- Zn12Au3Mg2Ca2 (R-3m, no. 166), (10-11) slab: ML-r²SCAN work function Φ 3.8 eV
- Bi5GaAu4 (C2/m, no. 12), (001) slab: ML-r²SCAN+rVV10 work function Φ 4.2 eV
- Nb9Cd (P4/m, no. 83), (210) slab: ML-r²SCAN work function Φ 3.9 eV
- Sn6GaLa3 (Cmmm, no. 65), (001) slab: ML-r²SCAN work function Φ 3.8 eV